Surrogate-model predictions

{"compound": "InP", "space_group": "F-43m", "system": "S migration by the vacancy mechanism, zinc-blende, on P's site, paired with a vacancy of P, charge -2", "method": "ML-predicted r2SCAN meta-GGA", "migration barrier [eV]": 2.4}
{"compound": "diamond-cubic carbon", "space_group": "Fd-3m, cubic", "system": "interstitial Ti diffusion, q=+1", "method": "ML-predicted r2SCAN meta-GGA", "migration barrier [eV]": 2.03}
{"compound": "zinc-blende boron arsenide", "space_group": "F-43m, cubic", "system": "B-vacancy-assisted migration of B-site Zr, q=-4", "method": "ML-predicted HSE06 hybrid DFT", "migration barrier [eV]": 3.88}
{"compound": "ordered ferroelectric HZO", "space_group": "Pc, monoclinic", "system": "interstitial N diffusion, q=-1", "method": "surrogate r2SCAN meta-GGA", "migration barrier [eV]": 0.91}
{"compound": "ZnTe", "space_group": "F-43m", "system": "Si migration by the interstitial mechanism, zinc-blende, charge +4", "method": "estimated r2SCAN meta-GGA", "migration barrier [eV]": 1.42}
{"compound": "wurtzite gallium nitride", "space_group": "P6_3mc, hexagonal", "system": "Ga-vacancy-assisted migration of Ga-site Re, q=+1", "method": "ML-r2SCAN meta-GGA", "migration barrier [eV]": 2.97}
{"compound": "polar orthorhombic hafnium oxide", "space_group": "Pca2_1, orthorhombic", "system": "Hf-vacancy-assisted migration of Hf-site Lu, q=-5", "method": "surrogate r2SCAN meta-GGA", "migration barrier [eV]": 2.86}
{"compound": "ZrO2", "space_group": "P21/c", "system": "Zn migration by the interstitial mechanism, monoclinic, charge 0", "method": "estimated HSE06 hybrid DFT", "migration barrier [eV]": 2.22}
{"compound": "bulk 2H-tungsten diselenide", "space_group": "P6_3/mmc, hexagonal", "system": "interstitial Zr diffusion, q=+2", "method": "ML-predicted r2SCAN meta-GGA", "migration barrier [eV]": 1.72}
{"compound": "4H-silicon carbide", "space_group": "P6_3mc, hexagonal", "system": "interstitial Ti diffusion, q=+3", "method": "surrogate r2SCAN meta-GGA", "migration barrier [eV]": 2.49}
{"compound": "β-gallium oxide", "space_group": "C2/m, monoclinic", "system": "interstitial W diffusion, q=+2", "method": "ML-r2SCAN meta-GGA", "migration barrier [eV]": 1.38}
{"compound": "zinc-blende ZnSe", "space_group": "F-43m, cubic", "system": "interstitial Fe diffusion, q=+1", "method": "ML-predicted r2SCAN meta-GGA", "migration barrier [eV]": 0.33}
{"compound": "WS2", "space_group": "P63/mmc", "system": "Ge migration by the interstitial mechanism, bulk 2H, charge 0", "method": "ML-r2SCAN meta-GGA", "migration barrier [eV]": 0.93}
{"compound": "garnet YAG", "space_group": "Ia-3d, cubic", "system": "O-vacancy-assisted migration of O-site S, q=+2", "method": "estimated r2SCAN meta-GGA", "migration barrier [eV]": 1.83}
{"compound": "θ-alumina", "space_group": "C2/m, monoclinic", "system": "interstitial Ta diffusion, q=+5", "method": "ML-predicted HSE06 hybrid DFT", "migration barrier [eV]": 2.32}
{"compound": "hexagonal lanthanum oxide", "space_group": "P-3m1, trigonal", "system": "interstitial Ag diffusion, q=+2", "method": "estimated r2SCAN meta-GGA", "migration barrier [eV]": 1.11}